Estimates for ideal, clean interfaces

Crystal, Theory, Work of separation [J/m^2]
bcc Na(110)/orthorhombic Zr₂Se(100) stack, ML-r²SCAN+rVV10, 0.86